Surrogate-model predictions

Formula  Space group  Case  Functional  Remark  Result
rutile (titanium(IV) oxide)  -  K–As defect pair (K_i–As_O)  ML-estimated DFT-HSE06  shallow levels aren't counted  (6+/2+) CTL above the VBM 1.76 eV
ferroelectric orthorhombic hafnium(IV) oxide  -  K–C defect pair (K_i–C_Hf)  ML-predicted DFT-HSE06  shallow levels aren't counted  (5-/6-) CTL above the VBM 5.99 eV
m-zirconium(IV) oxide  -  K–Ca defect pair (KZr–CaZr)  ML-DFT-HSE06  -  association energy (neutral pair from neutral constituents, energy released on pairing) 1.45 eV
diamond cubic elemental silicon  -  pair made of a vanadium interstitial and an O interstitial  ML-estimated DFT-HSE06  -  association energy (Fermi energy at the valence band edge, energy released on pairing) 0.58 eV
4H-carborundum  -  Fe–vacancy defect pair (Fe_i–V_Si)  ML-DFT-HSE06  -  association energy (neutral pair from neutral constituents, energy released on pairing) 4.4 eV
zinc-blende GaAs  F-43m  In on Ga's site next to Sn on Ga's site  ML-estimated DFT-HSE06  -  association energy (neutral pair from neutral constituents, energy released on pairing) -0.02 eV
rutile tin(IV) oxide  -  Cl–La defect pair (Cl_i–La_Sn)  estimated DFT-HSE06  shallow levels aren't counted  (2+/1+) CTL above the VBM 0.15 eV
θ-aluminum(III) oxide  -  Te–Ge defect pair (TeO–GeAl)  ML-estimated DFT-HSE06  -  association energy (Ge_Al^{•} + Te_O^{×} → (Ge_Al–Te_O)^{•}, energy released on pairing) 0.54 eV
diamond-cubic germanium  Fd-3m, no. 227  Te–Bi defect pair (TeGe–BiGe)  ML-estimated DFT-HSE06  shallow levels aren't counted  (3+/1+) CTL above the VBM 0.24 eV
zircon-type hafnium(IV) silicate  -  vacancy–Al defect pair (VSi–AlSi)  ML-predicted DFT-HSE06  shallow levels aren't counted  (1-/2-) CTL above the VBM 2.57 eV
β-trisilicon tetranitride  P63/m, no. 176  Mn–Zn defect pair (Mn_i–Zn_Si)  surrogate DFT-HSE06  -  association energy (Zn_Si′′ + Mn_i^{••} → (Zn_Si–Mn_i)^{×}, energy released on pairing) 3.29 eV
zinc blende boron monoarsenide  F-43m, no. 216  diffusion of B-site La via B vacancies, 3+ charge state  ML-estimated DFT-HSE06  -  migration barrier 4.04 eV
wurtzite aluminium nitride  -  Ti–Sn defect pair (TiAl–SnAl)  estimated DFT-HSE06  shallow levels aren't counted  (2+/1+) CTL above the VBM 2.94 eV
ceria (ceric oxide)  -  Mg–Li defect pair (MgCe–LiCe)  ML-predicted DFT-HSE06  -  association energy (Li_Ce′′ + Mg_Ce′′ → (Li_Ce–Mg_Ce)′′′′, energy released on pairing) 0.13 eV
beta-gallium sesquioxide  -  H–Si defect pair (H_i–Si_O)  ML-DFT-HSE06  -  association energy (Fermi level at the host's own trapped hole's level, energy released on pairing) -1.51 eV
HfZrO4  Pc  Be on Zr's site next to Na on Zr's site, an ordered alloy  ML-estimated DFT-HSE06  shallow levels aren't counted  (1-/2-) CTL above the VBM 1.59 eV
quartz (silicon(IV) oxide)  P3221, no. 154  N–Ca defect pair (NO–CaSi)  ML-predicted DFT-HSE06  shallow levels aren't counted  (1-/2-) CTL above the VBM 4.86 eV
c-boron nitride  -  Sr–Ag defect pair (SrB–AgB)  surrogate DFT-HSE06  -  association energy (Ag_B′′ + Sr_B′ → (Ag_B–Sr_B)′′′, energy released on pairing) -0.71 eV
tetragonal strontium titanium trioxide  I4/mcm, no. 140  diffusion of O-site F via O vacancies, 3+ charge state  surrogate DFT-HSE06  -  migration barrier 0.58 eV
alpha-quartz germanium(IV) oxide  -  Cl–C defect pair (ClO–CO)  surrogate DFT-HSE06  shallow levels aren't counted  (3+/1+) CTL above the VBM 1.57 eV
AlAs  F-43m  Ge migration by the interstitial mechanism, zinc-blende, charge 0  estimated DFT-HSE06  -  migration barrier 0.9 eV
wurtzite zinc monoxide  -  Li–Y defect pair (Li_i–Y_Zn)  ML-predicted DFT-HSE06  -  association energy (Y_Zn^{•} + Li_i^{•} → (Y_Zn–Li_i)^{••}, energy released on pairing) -0.39 eV
hexagonal gallium mononitride  -  Cu–B defect pair (CuGa–BGa)  ML-predicted DFT-HSE06  -  association energy (B_Ga^{•} + Cu_Ga^{×} → (B_Ga–Cu_Ga)^{•}, energy released on pairing) 0.39 eV
cubic diamond (carbon)  -  Zn–B defect pair (ZnC–BC)  ML-predicted DFT-HSE06  shallow levels aren't counted  (1-/2-) CTL above the VBM 3.89 eV